## glassy 85.3SiO2–13.2CaO–1.5Al2O3 (mol%)
ML-r²SCAN results
remark: a learned potential made the glass
static dielectric constant: 5.03

## glassy 40SiO2–15.5P2O5–31TiO2–13.5Al2O3 (mol%)
ML-r²SCAN results
remark: a learned potential made the glass
static dielectric constant: 6.64

## glassy Hf0.79Al0.21O1.676N0.146
ML-r²SCAN results
remark: a learned potential made the glass
static dielectric constant: 18.1

## glassy Hf0.66Al0.22Zr0.07Si0.05O0.811N0.719
ML-r²SCAN results
remark: a learned potential made the glass
static dielectric constant: 20.8

## glassy 63SnO2–23.9TiO2–8.7Al2O3–4.3GeO2 (mol%)
ML-r²SCAN results
remark: a learned potential made the glass
static dielectric constant: 15.1

## glassy Ta21Si4Te63Se12
ML-r²SCAN results
remark: a learned potential made the glass
static dielectric constant: 20.9

## amorphous Ta29Ag67Ti4
ML-r²SCAN results
remark: a learned potential made the glass
static dielectric constant: 18.4

## amorphous Te45Zn38Sn17 oxide
ML-r²SCAN results
remark: a learned potential made the glass
static dielectric constant: 15.9

## glassy 32.5Nb2O5–43.7TiO2–23.8ZnO (mol%)
ML-r²SCAN results
remark: a learned potential made the glass
static dielectric constant: 25.1

## glassy Ge24S16Se42Te18
ML-r²SCAN results
remark: a learned potential made the glass
static dielectric constant: 9.6

## glassy 43.9Nb2O5–18.7P2O5–37.4TiO2 (mol%)
ML-r²SCAN results
remark: a learned potential made the glass
static dielectric constant: 18.4

## glassy 81.7TeO2–18.3Nb2O5 (mol%)
ML-r²SCAN results
remark: a learned potential made the glass
static dielectric constant: 26.2